Estimates for ideal, clean interfaces

{"compound": "film of CuAu(101) on NiSi2(110)", "method": "estimated r²SCAN+rVV10", "remark": "this method has passed no lab check, and failed one on pairs that react", "work of separation (WoS) [J m⁻²]": 2.47}
{"compound": "film of V(110) on Ta-terminated Ta2N(10−11)", "method": "estimated r²SCAN+rVV10", "remark": "this method has passed no lab check, and failed one on pairs that react", "work of separation (WoS) [J m⁻²]": 5.08}
{"compound": "hexagonal PtSb(10-10) on a β-Mn-type Mo3Al2C(110) substrate", "method": "estimated r²SCAN+rVV10", "work of interfacial separation [J m⁻²]": 2.49}
{"compound": "cubic ZrB12(110) on a cubic Nb3Pt(110) substrate", "method": "estimated r²SCAN+rVV10", "work of interfacial separation [J m⁻²]": 5.71}
{"compound": "I4/mcm Ta5Si3(101) on Pnma K2SO4(100)", "method": "estimated r²SCAN+rVV10", "remark": "this method failed a lab check: work of separation", "work of interfacial separation [J m⁻²]": 0.91}
{"compound": "orthorhombic TiSi(001) on a tetragonal HfH2(112) substrate", "method": "estimated r²SCAN+rVV10", "work of interfacial separation [J m⁻²]": 2.45}
{"compound": "hexagonal SrIn2P2(0001) on a rutile-type CoF2(101) substrate", "method": "estimated r²SCAN+rVV10", "work of interfacial separation [J m⁻²]": 1.03}
{"compound": "cubic YPo(100) on a cubic SrTiO3(100) substrate", "method": "estimated r²SCAN+rVV10", "remark": "this method failed a lab check: work of separation", "work of interfacial separation [J m⁻²]": 1.19}
{"compound": "P63/mmc Dy(10-10) on Pm-3m FeNi3(110)", "method": "estimated r²SCAN+rVV10", "work of interfacial separation [J m⁻²]": 3.74}
{"compound": "tetragonal Ta2Ni(110) on a rhombohedral Ni3C(01-12) substrate", "method": "estimated r²SCAN+rVV10", "work of interfacial separation [J m⁻²]": 5.81}
{"compound": "orthorhombic AlGaN2(010) [wurtzite (10-10)] on a zircon-type YVO4(110) substrate", "method": "estimated r²SCAN+rVV10", "work of interfacial separation [J m⁻²]": 1.08}
{"compound": "Fd-3m LaNi2(111) on R-3m PdCoO2(01-12)", "method": "estimated r²SCAN+rVV10", "work of interfacial separation [J m⁻²]": 2.71}
{"compound": "Fm-3m LaS(100) on P63mc CdS(10-10)", "method": "estimated r²SCAN+rVV10", "remark": "this method failed a lab check: work of separation", "work of interfacial separation [J m⁻²]": 0.97}
{"compound": "body-centered cubic Mo(110) on a Fe2P-type Pd2Si(10-10) substrate", "method": "estimated r²SCAN+rVV10", "work of interfacial separation [J m⁻²]": 4.23}
{"compound": "P21/c Co2Al9(101) on P-3m1 SnS2(0001)", "method": "estimated r²SCAN+rVV10", "remark": "this method failed a lab check: work of separation", "work of interfacial separation [J m⁻²]": 1.94}
{"compound": "film of Fe(110) on WO3(−101)", "method": "estimated r²SCAN+rVV10", "remark": "this method failed a lab check: a work of adhesion's change between two substrates", "work of separation (WoS) [J m⁻²]": 1.31}
{"compound": "CrSi2-type TaGe2(0001) on a trigonal HfSe2(0001) substrate", "method": "estimated r²SCAN+rVV10", "remark": "this method failed a lab check: work of separation", "work of interfacial separation [J m⁻²]": 0.68}
{"compound": "film of Mg(0001) on LaScO3(001)", "method": "estimated r²SCAN+rVV10", "remark": "this method failed a lab check: a work of adhesion's change between two substrates", "work of separation (WoS) [J m⁻²]": 1.05}
{"compound": "film of Hf(0001) on bixbyite-type In2O3(110)", "method": "estimated r²SCAN+rVV10", "remark": "this method failed a lab check: a work of adhesion's change between two substrates", "work of separation (WoS) [J m⁻²]": 4.05}
{"compound": "Pnma TiSi(110) on P63/mcm Mn5Ge3(10-10)", "method": "estimated r²SCAN+rVV10", "work of interfacial separation [J m⁻²]": 2.56}
{"compound": "Ni(111) on K-ended KMgF3(001) (cubic perovskite structure)", "method": "estimated r²SCAN+rVV10", "remark": "this method failed a lab check: a work of adhesion's change between two substrates", "work of separation (WoS) [J m⁻²]": 0.33}
{"compound": "cubic ThN(100) on a skutterudite IrAs3(100) substrate", "method": "estimated r²SCAN+rVV10", "remark": "this method failed a lab check: work of separation", "work of interfacial separation [J m⁻²]": 2.18}
{"compound": "tetragonal Pd4Se(100) on an orthorhombic LaScO3(100) substrate", "method": "estimated r²SCAN+rVV10", "remark": "this method failed a lab check: work of separation", "work of interfacial separation [J m⁻²]": 1.37}
{"compound": "film of Ti(0001) on rock salt-type TaN(110)", "method": "estimated r²SCAN+rVV10", "remark": "this method has passed no lab check, and failed one on pairs that react", "work of separation (WoS) [J m⁻²]": 4.75}